Estimated by a model fitted to DFT

formula & functional & remark & work of separation W_sep [J m-2] \\
\hline
CaO (110)/V (110) interface & surrogate r²SCAN+rVV10 & this method failed a lab check: a work of adhesion's change between two substrates & 2.3 \\
fcc Pt (100) grown on cubic YZn (100) & surrogate r²SCAN+rVV10 & - & 5.2 \\
hexagonal V2AlC (0001) grown on cubic LaPb3 (110) & surrogate r²SCAN+rVV10 & - & 2.7 \\
trigonal ZrTe2 (0001) grown on tetragonal NbTe4 (100) & surrogate r²SCAN+rVV10 & - & 0.3 \\